Wherever a method is named below, the value is a machine-learned estimate of what it would give, not a calculation or measurement. Some random noise has been added.

Turning to substitutional Sn on the Ge site sitting between the WGe2 film and the Ge(111) surface (remark: an idealized interface), the ML-estimated r2SCAN segregation energy (negative when the best interface site is more stable than a site inside the semiconductor) amounts to about -0.3 eV.
With ML-estimated r2SCAN, the segregation energy per dopant atom for a single Zr interstitial where YSn3 meets Ge(001) (remark: an idealized interface) is -2.5 eV.
If ML-estimated r2SCAN is used for an interstitial Nb atom at the interface of Si(001) with an overlayer of amorphous ErLaO3 (remark: an idealized interface; a learned potential made the glass), the resulting dopant segregation energy (best interface site relative to the semiconductor interior, negative if the interface is preferred) is -7.3 eV.
Using ML-estimated r2SCAN, we find that the segregation energy (negative when the best interface site is more stable than a site inside the semiconductor) for a single Zn atom replacing Si at the interface that SiGe(110) forms with Pt2Si (remark: an idealized interface) is about 0.1 eV.
For one Zn atom in an interstitial position at the junction of Ti2Pd and Si(110) (remark: an idealized interface), ML-estimated r2SCAN gives the dopant segregation energy (positive if the dopant prefers the semiconductor interior to every interface site) as about -2.35 eV.
For O at an interstitial site at the Hf/Si(001) interface (remark: an idealized interface), the interface segregation energy (lowest-energy interface site minus semiconductor bulk site) at the ML-estimated r2SCAN level of theory is -2.6 eV.
This section concerns one W atom in an interstitial position at the Si(001) face beneath a layer of amorphous Nb2O5 (remark: an idealized interface; a learned potential made the glass), whose bulk-to-interface transfer energy (dopant energy at the best interface site minus that in the semiconductor) in ML-estimated r2SCAN is about -0.2 eV.
In the ML-estimated r2SCAN description of the H interstitial at the boundary between Si(001) and a film of amorphous Y0.8Sr0.2O1.4 (remark: an idealized interface; a learned potential made the glass), the segregation energy per atom (most stable interface position minus a position inside the semiconductor) is -0.53 eV.
Note on an extra vanadium atom between lattice sites where ErZn12 (relaxed from COD 1524775) meets SiGe(110) (remark: an idealized interface): segregation energy per dopant atom with ML-estimated r2SCAN is about -1.6 eV.
Method: ML-estimated r2SCAN; property: segregation energy (final minus initial energy as the dopant leaves the semiconductor interior for the best interface site); structure: an interface between WSi2 and Ge(001) containing an interstitial H atom (remark: an idealized interface); value: -1.1 eV.
We report the ML-estimated r2SCAN segregation energy per atom (most stable interface position minus a position inside the semiconductor) for Mg substituting for Si at the Si(001) face beneath a layer of PtGe2 (CaCl2 type) (remark: an idealized interface) as -3.12 eV.
Our ML-estimated r2SCAN estimate of the bulk-to-interface transfer energy (dopant energy at the best interface site minus that in the semiconductor) for one C atom in place of a host Si atom located at the Si(001)/amorphous Al2O3 boundary (remark: an idealized interface; a learned potential made the glass) is -1.3 eV.
System: F at an interstitial site at the interface that Si(001) forms with Mo3Ga (remark: an idealized interface); functional: ML-estimated r2SCAN; interface segregation energy (referenced to the dopant inside the semiconductor, negative if the best interface site attracts it): -1.1 eV.
Question: For the TaB2/Si(111) heterointerface hosting interstitial Sc (remark: an idealized interface), what is the energy of segregation (dopant at the optimal interface site minus dopant in the semiconductor) in ML-estimated r2SCAN? Answer: -2.6 eV.
Going by ML-estimated r2SCAN, the solute segregation energy (energy with the dopant at its preferred interface site less that with it in the semiconductor) for In occupying one Si site at the plane of contact between Na and Si(001) (remark: an idealized interface) should be -1.48 eV.
Note on an extra Mn atom between lattice sites at the interface between TiIr and Si(001) (remark: an idealized interface): bulk-to-interface transfer energy (dopant energy at the best interface site minus that in the semiconductor) with ML-estimated r2SCAN is -2.6 eV.
